# Output of a DFT surrogate for possibly hypothetical materials

[ML-DFT (r2SCAN)] BaBr₂·H₂O (Pnma), at 300 K: lattice thermal conductivity κ_L = 0.89 W/m·K
[ML-DFT (r2SCAN)] delafossite-type NdCuO₂, at 300 K: lattice thermal conductivity κ_L = 13.7 W/m·K
[ML-DFT (r2SCAN)] Ce₃LiGeS₇ (P6₃), at 300 K: lattice thermal conductivity κ_L = 2.15 W/m·K
[ML-r2SCAN+U] Mg₁₁V₅O₁₆ (R3̄m), at 300 K: lattice thermal conductivity κ_L = 22.1 W/m·K
[ML-DFT (r2SCAN)] Cu₂BAlTe₂S₂ (C2), at 300 K: lattice thermal conductivity κ_L = 5.9 W/m·K
[ML-DFT (r2SCAN)] RbNaMgO₂ (C2/c), at 300 K: lattice thermal conductivity κ_L = 2.54 W/m·K
[ML-r2SCAN+rVV10] Mg₃SiO (Pm3̄m), at 300 K: lattice thermal conductivity κ_L = 7.8 W/m·K
[ML-r2SCAN+rVV10] V₂N₄O₁₅ (P2₁/c), at 300 K: lattice thermal conductivity κ_L = 0.86 W/m·K
[ML-r2SCAN+U] Cs₂Ba₂InCo₃F₁₇ (P1), at 300 K: lattice thermal conductivity κ_L = 0.76 W/m·K
[ML-r2SCAN+U] MgMn₂SiO₄ (Cm), at 300 K: lattice thermal conductivity κ_L = 5.5 W/m·K
[ML-r2SCAN+rVV10] Ca₃P₄ (Fdd2), at 300 K: lattice thermal conductivity κ_L = 3.60 W/m·K
[ML-r2SCAN+U] Mg₃CoAlO₆ (R3̄c), at 300 K: lattice thermal conductivity κ_L = 17.8 W/m·K